Estimates for ideal, clean interfaces

compound  theory  remark  work of separation [J/m²]
film of YAg(110) [Pm3̄m] on ZnSe(110) [F4̄3m]  ML-predicted r²SCAN+rVV10  this method failed a lab check: work of separation  1.67
Pm-3m CsPbCl3(100) on Fd-3m Ge(100)  ML-predicted r²SCAN+rVV10  -  0.38
film of CoSi₂(110) [Fm3̄m] on Cu₃VS₄(110) [P4̄3m]  ML-predicted r²SCAN+rVV10  this method failed a lab check: work of separation  1.34
film of MgO(100) [Fm3̄m] on SrTe(100) [Fm3̄m]  ML-predicted r²SCAN+rVV10  -  0.39